Surrogate-model predictions

Within estimated r2SCAN+rVV10, the magnesium(0001)/Pt3Ge(101) interface is found to have a work of separation of 3.06 J/m².

Within estimated r2SCAN+rVV10, the Ir3Si4(100)/Ir2Si(001) interface is found to have a work of separation of 3.96 J/m².

Within estimated r2SCAN+rVV10, the Pd2B(101)/TmTl(110) interface is found to have a work of separation of 2.99 J/m².

Within estimated r2SCAN+rVV10, Cmcm CaTi2O4(021) on P-3m1 TiSe2(0001) is found to have a work of separation of 1.93 J/m².

Pm-3m Ti3InN(110) on Im-3m Nb(111) was studied in estimated r2SCAN+rVV10, where its work of separation equals 4.62 J/m².

Within estimated r2SCAN+rVV10, the dinickel germanide (100)/HoHg(110) interface is found to have a work of separation of 2.79 J/m².

silica(0001) (quartz type) with a CuAu(101) overlayer was studied in estimated r2SCAN+rVV10 (remark: this method failed a lab check: a work of adhesion's change between two substrates), where its work of separation equals 0.38 J/m².

P6/mmm MgB2(10-11) on P6/mmm YB2(11-20) was studied in estimated r2SCAN+rVV10, where its work of separation equals 2.45 J/m².

Within estimated r2SCAN+rVV10, the rhodium(III) sulfide (100)/Sr2In2O5(100) interface is found to have a work of separation of 1.6 J/m².

Within estimated r2SCAN+rVV10, P21/m TaSe3(001) on P63/m Nb3Se4(10-10) is found to have a work of separation of 1.41 J/m².

Within estimated r2SCAN+rVV10, the Cu2MgSiSe4(010)/SrAs(10-10) interface is found to have a work of separation of 0.96 J/m².

Within estimated r2SCAN+rVV10, Sr-ended orthorhombic perovskite-structured strontium hafnate (010) with a cobalt(0001) overlayer (remark: this method failed a lab check: a work of adhesion's change between two substrates) is found to have a work of separation of 1.27 J/m².